A fitted model's guesses for known or invented materials (not calculations)

compound & symmetry & theory & atomization energy per atom [eV/atom] \\
\hline
rhombohedral La-Cu-Ga compound La$_{4}$CuGa$_{12}$ & R-3m & ML-DFT-r2SCAN & 3.72 \\